Estimates for ideal, clean interfaces

compound	method	remark	separation work [J/m2]
cubic Ti2C (110) covered by orthorhombic TaNi3 (010)	ML-r2SCAN+rVV10	-	4.91
Fd-3m YRh2(100) on P21/m HfS3(001)	ML-r2SCAN+rVV10	this method failed a lab check: work of separation	1.77
D0a Cu3Al (100) covered by orthorhombic Nb2C (100)	ML-r2SCAN+rVV10	-	3.12
B32 LiGa (100) covered by NaCl-type HoS (100)	ML-r2SCAN+rVV10	-	1.12